Estimates from a network trained on simulations for possibly hypothetical materials:

WHf₂C₃ (space group C2/m) was studied in ML-r2SCAN, where its plasma frequency ωp equals 4.2 eV.
Within ML-GW (G₀W₀@r2SCAN), ZnLa₂O₄ (space group P4/nmm) is found to have an estimated band gap Eg of 3.2 eV.
CaPbAl4Si4O16 (space group P-3) was studied in ML-r2SCAN, where its total (electronic + ionic) dielectric constant equals 9.
Within ML-r2SCAN with HSE06 band edges, YIn3 on AlSb(001) (remark: this method failed a lab check) is found to have a barrier height ΦBn of 0.6 eV.
Within ML-r2SCAN, GaZn₂GeI₃ (space group Pmm2) is found to have a bulk modulus B0 of 23 GPa.
Pr3Ni2Sb3Rh (space group P1) was studied in ML-PBEsol (remark: 4f levels left out), where its estimated band gap Eg equals 0.0 eV.
amorphous aluminum barium tungsten oxide (Al₀.₃₇Ba₀.₃₃W₀.₃O₁.₇₈₅) was studied in ML-r2SCAN+rVV10 (remark: a learned potential made the glass), where its energy of formation equals -2.9 eV per atom.
A (010) slab of Mo₄Nd₂BaO₁₆ (space group C2/c) was studied in ML-r2SCAN, where its E_surf equals 0.5 J m⁻².